Machine-learning estimates, not calculations

[ML-predicted r²SCAN+rVV10] tetragonal NbIr(110)/trigonal La₂O₃(0001) interface (remark: this method failed a lab check: work of separation): W_sep = 1.95 J m⁻²
[ML-predicted r²SCAN+rVV10] cubic SiGe(110)/orthorhombic CaTiO₃(001) interface: W_sep = 1.78 J m⁻²
[ML-predicted r²SCAN+rVV10] tetragonal Pa(101)/tetragonal CsAgO(101) interface (remark: this method failed a lab check: work of separation): W_sep = 2.84 J m⁻²
[ML-predicted r²SCAN+rVV10] hexagonal WN(0001)/trigonal GeO₂(10-11) interface (remark: this method failed a lab check: work of separation): W_sep = 2.7 J m⁻²
[ML-predicted r²SCAN+rVV10] hexagonal Mn₅Ge₃(10-10)/cubic SrMg(100) interface: W_sep = 2.01 J m⁻²
[ML-predicted r²SCAN+rVV10] hexagonal AlB₂(10-12)/cubic PrMg(100) interface: W_sep = 3.17 J m⁻²
[ML-predicted r²SCAN+rVV10] cubic TbZn(110)/cubic Au(111) interface: W_sep = 2.8 J m⁻²
[ML-predicted r²SCAN+rVV10] Pm-3m Sc3InN(100) on Fm-3m Ni(111): W_sep = 3.65 J m⁻²
[ML-predicted r²SCAN+rVV10] tetragonal V₈N(110)/tetragonal Ba₃TiS₅(001) interface (remark: this method failed a lab check: work of separation): W_sep = 1.53 J m⁻²
[ML-predicted r²SCAN+rVV10] cubic Cu(100)/cubic ErAuSn(110) interface (remark: this method failed a lab check: work of separation): W_sep = 2.55 J m⁻²
[ML-predicted r²SCAN+rVV10] tetragonal AgGaTe₂(110)/tetragonal GeO₂(100) interface: W_sep = 0.39 J m⁻²
[ML-predicted r²SCAN+rVV10] Fm-3m PmPo(100) on Immm V3B4(110): W_sep = 2.11 J m⁻²
[ML-predicted r²SCAN+rVV10] film of RuAl(110) on YAlO₃(010) (remark: this method failed a lab check: a work of adhesion's change between two substrates): W_sep = 2.36 J m⁻²
[ML-predicted r²SCAN+rVV10] Im-3m Na(111) on Fm-3m CoSi2(111): W_sep = 1.65 J m⁻²
[ML-predicted r²SCAN+rVV10] Cmce P(010) on Fm-3m PbSe(100): W_sep = 0.41 J m⁻²
[ML-predicted r²SCAN+rVV10] orthorhombic Cu₃Al(100)/hexagonal Pt₂Si₃(0001) interface: W_sep = 2.66 J m⁻²
[ML-predicted r²SCAN+rVV10] cubic YPt₃(110)/cubic FeNi₃(110) interface: W_sep = 3.96 J m⁻²
[ML-predicted r²SCAN+rVV10] Pnma SrGd2O4(100) on F-43m BAs(111)B: W_sep = 1.41 J m⁻²
[ML-predicted r²SCAN+rVV10] cubic Pd(111)/cubic AlAs(111)A interface (remark: this method failed a lab check: work of separation): W_sep = 2.69 J m⁻²
[ML-predicted r²SCAN+rVV10] film of Ta(110) on B-terminated NbB₂(0001) (remark: this method has passed no lab check, and failed one on pairs that react): W_sep = 6.62 J m⁻²
[ML-predicted r²SCAN+rVV10] R-3m PtCoO2(0001) on Fm-3m NdSb(100): W_sep = 3.76 J m⁻²
[ML-predicted r²SCAN+rVV10] cubic TbMg(110)/tetragonal MgF₂(100) interface (remark: this method failed a lab check: work of separation): W_sep = 0.98 J m⁻²
[ML-predicted r²SCAN+rVV10] cubic Pt(110)/tetragonal RuO₂(110) interface: W_sep = 1.96 J m⁻²
[ML-predicted r²SCAN+rVV10] cubic ScS(100)/cubic Nb₃Pt(111) interface: W_sep = 2.32 J m⁻²